According to ML-r2SCAN, Sc2HfAl in P4/mmm has an imaginary permittivity ε″ at 633 nm of 20.0.

According to ML-r²SCAN+rVV10, C₂₄H₂₀Pb₃N₁₀O₁₀ in P1̄ has an elastic stiffness constant C44 of 11.3 GPa.